| Crystal | Space group | System | Method | WF [eV] |
|---|---|---|---|---|
| Co2NiMg3 | P-3m1 | (0001) surface | ML-DFT-r2SCAN | 3.71 |
| tetragonal FeCu$_2$Al$_4$(001) surface | I4/mmm, #139 | - | ML-DFT-r2SCAN | 4.14 |
| orthorhombic ScRu$_6$Ga$_5$(151) surface | Cmmm, #65 | - | ML-DFT-r2SCAN | 4.47 |
| Cr4Pb | I4/m | (310) surface | ML-DFT-r2SCAN | 4.19 |